# Approximate values from a learned model for real and hypothetical materials

Formula & Symmetry & Theory & ρ(300 K) [uOhm cm] \\
\hline
AuIn$_3$NaPb & No. 129 & ML-r2SCAN meta-GGA & 28.7 \\
LuAuAl & P-62m & ML-PBEsol + SOC & 32.0 \\
BiC$_2$GaZr$_4$ & No. 156 & ML-r2SCAN meta-GGA & 23.4 \\
AgLaSn & No. 186 & ML-r2SCAN meta-GGA & 53 \\